Surrogate-model predictions

Compound, Space group, System, Method, Migration barrier [eV]
GaAs, -, "diffusion of interstitial Lu, q=+1", ML-estimated r²SCAN, 1.48
ZnSe, -, "V_Se-mediated As_Se diffusion, q=-1", ML-r²SCAN, 2.32
CdTe, -, "diffusion of interstitial Mo, q=+2", ML-HSE, 0.93
SiC, P63mc, "diffusion of interstitial Ti, 4H, q=+3", surrogate HSE, 2.72
ZrO2, P21/c, "diffusion of interstitial B, monoclinic, q=-1", ML-predicted HSE, 1.89
TiO2, P42/mnm, "Ta migration by the interstitial mechanism, rutile, charge +3", ML-HSE, 1.88
AlAs, -, "diffusion of interstitial P, q=+1", ML-r²SCAN, 0.86
Ni, Fm-3m, "Na migration by the vacancy mechanism, fcc, on Ni's site, paired with a vacancy of Ni", ML-predicted r²SCAN, 1.47
SnO2, P42/mnm, "S migration by the vacancy mechanism, rutile, on O's site, paired with a vacancy of O, charge 0", ML-HSE, 3.15
Si2N2O, Cmc21, "V_N-mediated Cl_N diffusion, orthorhombic, q=-1", estimated r²SCAN, 4.73
BeO, P63mc, "diffusion of interstitial Ge, wurtzite, q=+4", surrogate HSE, 2.77
HfSiO4, I41/amd, "diffusion of interstitial Re, zircon-type, q=+3", ML-HSE, 1.19